Machine-learning estimates, not calculations

Task: estimate the ML-predicted r2SCAN+rVV10 result for the interface between Li (110) and ζ-Fe2N-structured V2C (110) (remark: this method has passed no lab check, and failed one on pairs that react).
Answer: work of separation W_sep 2.24 J/m²

Task: estimate the ML-predicted r2SCAN+rVV10 result for the C15 YNi2 (100)/bcc Na (110) interface.
Answer: work of separation W_sep 1.2 J/m²

Q: What does ML-predicted r2SCAN+rVV10 give for F-43m LuNiSb(110) on I-42d AgGaTe2(110)?
A: The work of separation W_sep is 1.74 J/m².

Q: What does ML-predicted r2SCAN+rVV10 give for Fm-3m PaAs(100) on I-42m Cu2ZnGeSe4(001) (remark: this method failed a lab check: work of separation)?
A: The work of separation W_sep is 1.38 J/m².